{"formula": "Cs3La3O8", "sg": "P63/mmc", "xc": "ML-r²SCAN+U", "hole mass [m_e]": 4.3}
{"formula": "triclinic C4F4O2", "sg": "P-1, No. 2", "xc": "ML-r²SCAN+rVV10", "hole mass [m_e]": 5.7}
{"formula": "monoclinic Sr3Ti2VO9", "sg": "Cc, No. 9", "xc": "ML-r²SCAN+U", "hole mass [m_e]": 4.8}
{"formula": "BaZn4RuN2O4", "sg": "P1", "xc": "ML-HSE06 with spin-orbit coupling where it matters, averaged at 300 K, over all directions", "mean hole mass in HSE06 [mₑ]": 2.38}
{"formula": "orthorhombic Cs2KNpO5", "sg": "Immm, No. 71", "xc": "ML-DFT (r2SCAN)", "hole mass [m_e]": 3.08}
{"formula": "monoclinic Sc2V9ZnO25", "sg": "Cm, No. 8", "xc": "ML-r²SCAN+U", "hole mass [m_e]": 10.8}
{"formula": "cubic Ba2InVO6", "sg": "Fm-3m, No. 225", "xc": "ML-DFT (r2SCAN)", "hole mass [m_e]": 2.33}
{"formula": "Li3PdGa3O8", "sg": "R-3m", "xc": "ML-DFT (r2SCAN)", "hole mass [m_e]": 2.42}
{"formula": "tetragonal Sr4SnP4", "sg": "P4_2/nmc, No. 137", "xc": "ML-r²SCAN+rVV10", "hole mass [m_e]": 1.06}
{"formula": "monoclinic KNaSrO2", "sg": "C2/c, No. 15", "xc": "ML-DFT (r2SCAN)", "hole mass [m_e]": 5.2}
{"formula": "Os4Tl3F9", "sg": "C2", "xc": "ML-r²SCAN+U", "hole mass [m_e]": 6.1}
{"formula": "orthorhombic BiSb3O4Br4", "sg": "Amm2, No. 38", "xc": "ML-r²SCAN+rVV10", "hole mass [m_e]": 1.30}